Machine-learning estimates, not calculations

We ran ML-estimated r2SCAN+rVV10 on ScAl3(100) (Pm-3m) on top of ThRh3(100) (Pm-3m) and found that its work of separation (WoS) is 6.61 J m⁻².

When Ba3MgNb2O9(11-20) (P-3m1) on top of Ca3WO6(10-1) (P2_1/c) is calculated with ML-estimated r2SCAN+rVV10, the work of separation (WoS) is 1.69 J m⁻².

When SrPd5(11-21) (P6/mmm) on top of WP2(010) (Cmc2_1) is calculated with ML-estimated r2SCAN+rVV10, the work of separation (WoS) is 2.75 J m⁻².

We ran ML-estimated r2SCAN+rVV10 on LaH2(110) (Fm-3m) on top of CuInS2(110) (I-42d) (remark: this method failed a lab check: work of separation) and found that its work of separation (WoS) is 1.87 J m⁻².